{"formula": "Cr(110)/Pb-terminated PbTiO3(100)", "xc": "ML-r2SCAN+rVV10 with HSE06 band edges", "barrier height Φ_Bn [eV]": 0.63}
{"formula": "tetragonal CdKRbO2", "sg": "I4mm", "xc": "ML-r2SCAN", "formation energy per atom [eV per atom]": -1.24}
{"formula": "rhombohedral Sr4Bi5Sb3Rh3Se", "sg": "R3m", "xc": "ML-r2SCAN+rVV10", "formation energy per atom [eV per atom]": -0.77}
{"formula": "KEu2ZrF9", "sg": "I4/m", "xc": "ML-r2SCAN+rVV10", "incompressibility [GPa]": 73}